| Crystal | Functional | n-type barrier height [eV] |
|---|---|---|
| Mo(110) on HfGeO4(001) (scheelite structure) | ML-r2SCAN+rVV10 with HSE06 band edges | 1.95 |